Estimated by a model fitted to DFT

According to surrogate HSE06, a nickel interstitial adjacent to a substitutional boron impurity at the silicon site in zincblende carborundum has a pairing energy for B_Si^{0} + Ni_i^{+} -> (B_Si–Ni_i)^{+} (positive = bound) of 1.89 eV.

According to ML-HSE06, a substitutional nitrogen impurity at the oxygen site adjacent to a substitutional lithium impurity at the hafnium site in monoclinic hafnium dioxide (space group P21/c) has a pairing energy for Fermi level at the host's own trapped hole's level (positive = bound) of 2.91 eV.